| formula | symmetry | case | functional | remark | result |
|---|---|---|---|---|---|
| lanthanum lead sulfide (LaPb2S5) | Pmm2 | - | ML-r2SCAN | - | ρ(300 K) 79 μΩ-cm |
| Nd4S3Br6 | C2/c | neutral vacancy on the Nd sublattice (V_Nd), Nd-rich growth conditions | ML-r2SCAN+rVV10 | - | E_form 8.77 eV |
| Mg2Ge5Te5Se3 | P1 | - | ML-HSE06 | - | predicted energy band gap 0.83 eV |
| SrTe3O8 | C2/c | - | ML-HSE06, on the structure from r2SCAN | - | clamped-ion dielectric permittivity ε(∞) 3.96 |
| P41212 TeO2(101) on R-3m AgScO2(01-12) | - | - | ML-r2SCAN+rVV10 with HSE06 band edges | - | band offset VBM(TeO2) − VBM(AgScO2) -0.88 eV |
| silver tantalum sulfide (Ag3TaS4) | P2_1/m | - | ML-HSE06 | - | clamped-ion dielectric permittivity ε(∞) 5.04 |
| Zn4Sb3WAu2O17 | P-1 | As-on-O substitution (As_O) | ML-DD-RSH-CAM | further charges may be stable | acceptor ionization energy (1−/0) 2.21 eV |
| P4/mmm TiAlN2(001) [rock salt (100)] on Fd-3m Si(100) | - | - | ML-r2SCAN+rVV10 with HSE06 band edges | this method failed a lab check | n-type barrier height 0.72 eV |
| Ca9(HTe)(OH)17 | Cm | - | ML-r2SCAN+rVV10 | - | effective mass of electrons 0.73 m_0 |
| ZnSe (110) on top of InPS4 (100) | - | - | ML-r2SCAN+rVV10 with HSE06 band edges | - | band offset VBM(ZnSe) − VBM(InPS4) 1.08 eV |
| MoSe2 monolayer/Zn (10-10) interface | - | - | ML-r2SCAN+rVV10 with HSE06 band edges | this method failed a lab check | n-type barrier height 0.71 eV |
| Ca4CdSe5 | R3m | (11-20) surface | ML-r2SCAN | - | ionization energy 5.31 eV |
| gallium palladium arsenide (GaPdAs) | P6_3/mmc | - | ML-r2SCAN+rVV10 | - | plasma energy ħω_p 5.79 eV |
| RbK2NpO5 | Immm | (010) surface, from the bulk band edges | ML-HSE06 | - | ionization energy 4.93 eV |
| gallium aluminum phosphide (Ga7AlP8) | F-43m | Mg-on-Al substitution (Mg_Al), under the most favorable growth conditions for the defect | ML-r2SCAN with HSE06 band edges | further charges may be stable | formation energy ΔE_f with the Fermi level at the center of the bandgap 0.49 eV |
| SiMn3S4 | R3 | - | ML-HSEsol | - | predicted energy band gap 2.16 eV |